These calculated values have been blurred a little, so none is exact.

The predicted binding energy for (Ge(La)–Hf(La))⁺² from Ge(La)⁺¹ + Hf(La)⁺¹ (isolated defects minus complex) for a Ge–Hf defect pair (Ge(La)–Hf(La)) in hexagonal La₂O₃ (P3̄m1, no. 164), using approximate PBE0, is about 0.44 eV.
This section concerns La on Zr's site next to Y on Zr's site in HfZrO4 (Pc, an ordered alloy) (remark: the host may rearrange around La_Zr–Y_Zr(+2); the host may rearrange around La_Zr(+2)), whose binding energy for (La(Zr)–Y(Zr))⁺² from La(Zr)⁺² + Y(Zr)⁰ (isolated defects minus complex) in approximate PBE0 is 1.12 eV.
The approximate hybrid DFT (HSE06) functional places the binding energy for (Be(Ga)–Ti(Ga))⁻¹ from Be(Ga)⁻¹ + Ti(Ga)⁰ (isolated defects minus complex) for a Be–Ti defect pair (Be(Ga)–Ti(Ga)) in monoclinic Ga₂O₃ at 0.08 eV.
Note that the approximate DFT (r2SCAN) binding energy for (Mg(Si)–P(Si))⁻¹ from Mg(Si)⁻² + P(Si)⁺¹ (isolated defects minus complex) for a Mg–P defect pair (Mg(Si)–P(Si)) in α-quartz O₂Si is about 2.6 eV.
Density functional theory with approximate hybrid DFT (HSE06) puts the binding energy for EF at midgap (isolated defects minus complex) for an Al–vacancy defect pair (Al(Ti)–Va(O)) in tetragonal O₃SrTi (I4/mcm, no. 140) (remark: sensitive to the host's soft mode; the perfect host can distort, which the reference lacks) at -0.02 eV.
The entry for a B–Sc defect pair (B(Mg)–Sc(Mg)) in MgO (Fm3̄m, no. 225) records the approximate PBE0 binding energy for (B(Mg)–Sc(Mg))⁻¹ from B(Mg)⁻¹ + Sc(Mg)⁰ (isolated defects minus complex) as about 1.18 eV.
Modelling Ga on Al's site next to interstitial Cu in alpha-Al2O3 (R-3c) with approximate DFT (r2SCAN), one finds that the binding energy for (Ga(Al)–Cuᵢ)⁺¹ from Ga(Al)⁰ + Cuᵢ⁺¹ (isolated defects minus complex) is 0.0 eV.
For a H–O defect pair (Hᵢ–Oᵢ) in monoclinic O₂Zr, approximate hybrid DFT (HSE06) gives the binding energy for (Hᵢ–Oᵢ)⁺¹ from Hᵢ⁺¹ + Oᵢ⁰ (isolated defects minus complex) as -0.1 eV.
Evaluating the binding energy for (N(O)–Va(O))⁻¹ from N(O)⁻¹ + Va(O)⁰ (isolated defects minus complex) for a N–vacancy defect pair (N(O)–Va(O)) in hexagonal La₂O₃ (remark: a level of N_O–v_O may be missing) with approximate hybrid DFT (HSE06) gives about 0.2 eV.
[approximate hybrid DFT (HSE06)] The binding energy for EF at midgap (isolated defects minus complex) for Cl on S's site next to N on S's site in 2H-WS2 (P63/mmc) is about 0.79 eV.
Approximate hybrid DFT (HSE06) | a Ca–Fe defect pair (Ca(Ga)–Fe(Ga)) in beta-Ga₂O₃ | binding energy for Fermi level at the host's own trapped hole's level (isolated defects minus complex) | 0.69 eV
[approximate hybrid DFT (HSE06)] The binding energy for (Mo(W)–Va(W))⁻² from Mo(W)⁰ + Va(W)⁻² (isolated defects minus complex) for a Mo–vacancy defect pair (Mo(W)–Va(W)) in 2H-S₂W (P6₃/mmc, no. 194) is 0.3 eV.
